Estimates, from a fitted model

# ML-estimated energy of formation [eV/atom]; ML-estimated total thermal conductivity [W m⁻¹ K⁻¹]; ML-estimated shear modulus [GPa]; ML-estimated hardness [GPa]; ML-estimated bulk modulus [GPa]
TiCo2Pb -0.18 16.3 61 6.2 152
Mo6V7 -0.12 83 71 4.64 218
rhombohedral BCN (R3m, No. 160) -0.72 159 142 39.7 133
AgGdO2 -2.42 4.71 31.1 4.23 108
Si0.01Ge0.99 -0.03 18.9 50 6.8 73
CuGd2O6Se -2.41 2.12 41.6 5.7 104
Be2Ge -0.09 41.6 96 11.1 101
Ag2Se2Tl -0.18 4.02 12.1 0.60 38.1
trigonal As2CeH2O6 (P-3m1, No. 164) -1.88 2.26 21.2 3.57 41.8
P2PtO6 (P-31m) -1.88 9.9 30.9 7.3 46.2
Ru0.85Rh0.15S1.95 -0.66 12.7 115 15.5 183
Gd4LaRbTe8 -1.61 0.70 19.5 1.90 36.5
GdNb3O9 -3.10 1.81 72 7.5 147
CdCl6FeK -1.43 1.34 7.8 1.05 18.0
Cl6Cs2KLu -2.51 0.86 10.2 0.58 19.6
Ba2CCl2O8P2 -2.70 1.60 23.9 2.24 48.8